A fitted model's guesses for materials that may not exist (not calculations):

formula; symmetry; theory; refractive index n in the crystallographic c direction at λ = 589 nm
BaSnSeS; Pmm2; ML-r2SCAN+rVV10 shifted to the HSE06 gap; 3.17
Ca₃TeO₆; R3̄; ML-r2SCAN shifted to the HSE06 gap; 1.80
TlPbF₃; R3c; ML-r2SCAN shifted to the HSE06 gap + spin-orbit coupling; 1.92
Be₂AlSbTe₂; Cmc2₁; ML-r2SCAN shifted to the HSE06 gap + spin-orbit coupling; 3.15
SrMgCd₇Os₂O₁₄; P3̄m1; ML-r2SCAN shifted to the HSE06 gap; 2.47
Sr₃As₂S₈; Ibam; ML-r2SCAN shifted to the HSE06 gap; 2.39
NH₄Cu(HSeO₃)₂I; Pnma; ML-r2SCAN shifted to the HSE06 gap; 1.83
Ca2MgSnS5; Cmc21; ML-r2SCAN+rVV10 shifted to the HSE06 gap; 2.59
Bi₃Zn₂V₃O₁₄; R3̄m; ML-r2SCAN shifted to the HSE06 gap; 2.36
Ba₂Sr₃CaC₆O₁₈; P2₁; ML-r2SCAN shifted to the HSE06 gap; 1.62
Cs₂CuCl₇; I4/mmm; ML-r2SCAN+rVV10 shifted to the HSE06 gap; 2.58
BiBr₃; R3̄; ML-r2SCAN shifted to the HSE06 gap + spin-orbit coupling; 2.63
Ag₃ThF₇; Cm; ML-r2SCAN shifted to the HSE06 gap; 1.70
K3TlCe2S6; P-1; ML-r2SCAN+rVV10 shifted to the HSE06 gap; 2.65
CsGe7AsH; P2/m; ML-r2SCAN shifted to the HSE06 gap; 3.89
LiBaSbTe3; P3m1; ML-r2SCAN+rVV10 shifted to the HSE06 gap; 4.16